- Ra2SbO4 (space group P21/m): ML-r2SCAN+rVV10 estimated rate of change of the minimum vertical gap with the natural logarithm of volume 0.27 eV
- orthorhombic RbY(CO₃)₂ (space group P222): ML-r2SCAN shifted to the HSE06 gap ideal solar cell efficiency for a 0.5 μm thick absorber with direct absorption only 0.0 %
- triclinic C₁₅H₁₅FAs₄O₂S₂ (space group P1̄): ML-r2SCAN+rVV10 electron density-of-states effective mass 4.3 m_0
- RhGa/Ge(110) contact: ML-r2SCAN with HSE06 band edges (remark: this method failed a lab check) p-type barrier height 0.06 eV